Estimated by a model fitted to DFT

{"compound": "baddeleyite-type HfO2", "system": "interstitial beryllium neighboring indium at the hafnium position", "method": "surrogate HSE06 hybrid DFT", "E_bind (EF = Ev + Eg/2, positive if bound) [eV]": 0.84}
{"compound": "wurtzite GaN", "space_group": "P63mc", "system": "Ga on N's site next to interstitial Cr", "method": "surrogate HSE06 hybrid DFT", "E_bind ((Ga_{N}–Cr_{i})⁴⁺ formed from Ga_{N}²⁺ + Cr_{i}²⁺, positive if bound) [eV]": -0.24}
{"compound": "cubic BN", "space_group": "F-43m", "system": "tungsten at the boron position neighboring antisite nitrogen on the boron sublattice", "method": "ML-estimated HSE06 hybrid DFT", "E_bind ((N_{B}–W_{B})⁺ formed from N_{B}⁰ + W_{B}⁺, positive if bound) [eV]": 1.47}
{"compound": "4H-SiC", "system": "carbon-site vacancy neighboring ruthenium at the carbon position", "method": "ML-HSE06 hybrid DFT", "E_bind (neutral defects, positive if bound) [eV]": 2.86}